Surrogate-model predictions

ML-estimated HSE predicts that a complex of a boron-for-zirconium substitution and a titanium-for-zirconium substitution in monoclinic ZrO2 has a binding energy (positive if they attract) (B_Zr(-2) + Ti_Zr(-1) → B_Zr–Ti_Zr(-3)) of 0.1 eV.